Estimates, from a fitted model

Columns: ML-estimated bulk modulus [GPa]; ML-estimated volume per atom [Å³/atom]; ML-estimated enthalpy of formation [eV per atom]
iron iridium oxide Fe$_{2}$Ir$_{2}$O$_{7}$ (Fd-3m, #227) 253, 10.44, -1.22
zirconium magnesium telluride ZrMgTe$_{3}$ 33.1, 29.1, -1.05
potassium iron oxide K$_{3}$Fe$_{5}$O$_{4}$ 51, 16.69, -1.19
Bi$_{1.24}$B$_{0.76}$S$_{3}$ 31.6, 22.3, -0.41
P$_{6}$CrH$_{5}$N$_{2}$O$_{4}$Br (P2$_{1}$/c, #14) 21.6, 14.91, -0.88
CeGe2Os2 145, 18.24, -0.50
MoSiLi$_{4}$ 42.5, 15.66, -0.17
lutetium aluminum bromide LuAl$_{3}$Br$_{12}$ 9.5, 34.2, -1.56
silver zinc tantalum oxide Ag$_{3}$Zn$_{2}$TaO$_{6}$ 128, 13.24, -1.54
zinc lead oxide Zn$_{2}$Pb$_{3}$O$_{8}$ 118, 13.40, -1.19
Cr$_{2}$SiS$_{4}$ 47.2, 18.62, -0.85
O$_{6}$SmSr$_{2}$Ta 140, 14.50, -3.45
iron silver selenide FeAg$_{0.87}$Se$_{1.13}$ (Pnnm, #58) 59, 18.95, -0.24
neodymium oxide NdO$_{2}$ (Fm-3m, #225) 164, 13.73, -3.19
tin selenide Sn$_{2}$Se$_{3}$ 32.5, 26.1, -0.44
NaBSn$_{3}$O$_{8}$ 123, 11.92, -2.09